At the ML-r2SCAN+rVV10 with HSE06 band edges level, ML InSe contacted by TiN(100) (remark: this method failed a lab check) shows an electron Schottky barrier of -0.11 eV.

At the ML-r2SCAN+rVV10 with HSE06 band edges level, ML ZrNCl contacted by In(101) (remark: this method failed a lab check) shows an electron Schottky barrier of 0.16 eV.

At the ML-r2SCAN+rVV10 with HSE06 band edges level, ML PdSe2 contacted by Pb(110) (remark: this method failed a lab check) shows an electron Schottky barrier of 0.66 eV.

According to ML-r2SCAN+rVV10 with HSE06 band edges, ML GaSe contacted by ZrSiTe (remark: this method failed a lab check) has an electron Schottky barrier of 1.56 eV.

According to ML-r2SCAN+rVV10 with HSE06 band edges, ML WSi2N4 contacted by AuIn2(111) (remark: this method failed a lab check) has an electron Schottky barrier of 0.87 eV.

According to ML-r2SCAN+rVV10 with HSE06 band edges, ML Bi2Te3 contacted by Bi(0001) (remark: this method failed a lab check) has an electron Schottky barrier of -0.73 eV.

At the ML-r2SCAN+rVV10 with HSE06 band edges level, ML BiOBr contacted by Ta2Se (remark: this method failed a lab check) shows an electron Schottky barrier of -0.41 eV.

According to ML-r2SCAN+rVV10 with HSE06 band edges, ML GaSe contacted by ZrSiS (remark: this method failed a lab check) has an electron Schottky barrier of 1.49 eV.

According to ML-r2SCAN+rVV10 with HSE06 band edges, ML BiOI contacted by PtTe (remark: this method failed a lab check) has an electron Schottky barrier of -0.03 eV.

At the ML-r2SCAN+rVV10 with HSE06 band edges level, ML BiOBr contacted by Cu(111) (remark: this method failed a lab check) shows an electron Schottky barrier of -0.41 eV.

At the ML-r2SCAN+rVV10 with HSE06 band edges level, ML WSSe (S side down) contacted by Pd(100) (remark: this method failed a lab check) shows an electron Schottky barrier of 0.91 eV.

According to ML-r2SCAN+rVV10 with HSE06 band edges, ML Sb2Te3 contacted by NiAl(110) (remark: this method failed a lab check) has an electron Schottky barrier of -0.26 eV.

According to ML-r2SCAN+rVV10 with HSE06 band edges, ML SnS2 contacted by HfTe2 (remark: this method failed a lab check) has an electron Schottky barrier of 0.26 eV.

At the ML-r2SCAN+rVV10 with HSE06 band edges level, ML BiOCl contacted by Cu(111) (remark: this method failed a lab check) shows an electron Schottky barrier of -0.25 eV.

At the ML-r2SCAN+rVV10 with HSE06 band edges level, ML GaS contacted by Nb(110) (remark: this method failed a lab check) shows an electron Schottky barrier of 1.51 eV.

At the ML-r2SCAN+rVV10 with HSE06 band edges level, ML GaSe contacted by Fe(110) (remark: this method failed a lab check) shows an electron Schottky barrier of 0.85 eV.